# Output of a DFT surrogate for possibly hypothetical materials (not simulated directly)

[ML-r2SCAN+rVV10] C8H8OS (No. 14): estimated band gap = 3.0 eV
[ML-r2SCAN+rVV10] ordered Sr0.5Ca0.5IF (No. 129): bulk modulus = 30 GPa
[ML-r2SCAN meta-GGA] amorphous Si57Zn37Ca6 oxide (remark: a learned potential made the glass): static dielectric constant = 6.9
[ML-r2SCAN meta-GGA] intermetallic KAgSn (No. 62): estimated band gap = 0.0 eV
[ML-r2SCAN+rVV10] Pt (111) on a Ta-terminated tungsten carbide-structured TaN (0001) substrate (remark: this method failed a lab check): work of separation = 6.3 J/m²
[ML-RPBE] manganese titanium oxide (MnTiO4) (No. 65), (1 0 0) surface: adsorption energy of C by RPBE = 3.5 eV
[an ML model of the study of adsorption in HSE06 (starting from r2SCAN's structures)] gallium aluminum oxide (GaAlO3) (No. 12), (0 0 1) surface: adsorption energy of F by HSE06 = 0.8 eV
[ML-r2SCAN meta-GGA] intermetallic Hf4Al3 (No. 191): shear modulus = 100 GPa
[ML-r2SCAN+rVV10] strontium zinc hydride (Sr2ZnH6) (No. 164): bulk modulus = 51 GPa
[ML-r2SCAN meta-GGA] In (No. 194), dilute Al solute: heat of solution from its element = 0.5 eV
[ML-r2SCAN+rVV10 with HSE06 band edges] ML ZrS2/CoSi2 (110) interface (remark: this method failed a lab check): electron barrier = 0.4 eV
[ML-r2SCAN with HSE06 band edges] α-CaSiN2, calcium-site holmium, growth conditions giving the lowest defect formation energy (remark: further charges may be stable): formation energy with Fermi level in mid gap = 0.2 eV
[ML-r2SCAN+rVV10] amorphous Fe oxynitride with 45% N (remark: a learned potential made the glass): formation energy = -0.9 eV/atom
[ML-r2SCAN+rVV10] I-42d CuInSe2 (110) covered by Cmcm CaTi2O4 (001) (remark: this method failed a lab check): work of separation = 1.3 J/m²
[ML-r2SCAN meta-GGA] Tc3CN (No. 8), neutral missing nitrogen atom, N-rich conditions: formation energy = 1.3 eV
[ML-r2SCAN+rVV10] ordered Hg0.25Zn0.75Se (No. 130): shear modulus = 23 GPa
[ML-r2SCAN meta-GGA] Sr4Nb4TePd2Ru5 (No. 123): resistivity at 300 K = 47 μΩ cm
[ML-r2SCAN meta-GGA] YNi2P2 (I4/mmm): resistivity at 300 K = 17 μΩ cm
[ML-r2SCAN+rVV10] intermetallic Ca3LaIn4 (No. 166): shear modulus = 23 GPa
[ML-r2SCAN meta-GGA] NiTh5N4 (Cmcm), (010) surface: surface energy = 1.1 J/m²
[ML-r2SCAN+rVV10] WP2Te2 (No. 8): shear modulus = 24 GPa
[ML-r2SCAN+rVV10] Ba2MgAl7 (C222), (011) surface: surface energy = 1.0 J/m²
[ML-HSE06 with spin–orbit coupling] In0.0625Al0.9375Sb/In0.25Al0.4375Ga0.3125Sb on InAs(001) (remark: this method failed a lab check): hole barrier from the first layer into the second = -0.3 eV
[ML-r2SCAN+rVV10 with HSE06 band edges] Sn (100) on a LaGaO3 (100) substrate: electron barrier = 1.7 eV
[ML-r2SCAN+D3] non-crystalline Ga26As41S28Te5 (remark: a learned potential made the glass): estimated gap without tail states = 1.6 eV
[ML-DD-RSH-CAM] ordered LiSn0.5Si0.5S2 (No. 8), sulfur-site phosphorus (remark: further charges may be stable): transition level above valence band (0/-1) = 0.9 eV
[ML-G0W0 with spin-orbit coupling] Hg2ZnSeS2 (No. 36): estimated band gap = 0.9 eV
[ML-r2SCAN meta-GGA] Ca3Sc14Si5C10(1 0 0) surface (No. 42): work function = 3.3 eV
[ML-r2SCAN meta-GGA] intermetallic Ni2Au3Bi2 (No. 2): shear modulus = 18 GPa
[ML-r2SCAN+rVV10 with HSE06 band edges] Pm-3m BaNbO3(111) on P63mc CdS(10-10) (remark: this method failed a lab check): electron barrier = 0.0 eV
[ML-r2SCAN, quasi-harmonic to first order] YBi3O9 (P-31m): mean linear thermal expansion at 300 K by r2SCAN = 5 10⁻⁶/K
[ML-r2SCAN meta-GGA] intermetallic LaPt2Cu (No. 166): shear modulus = 49 GPa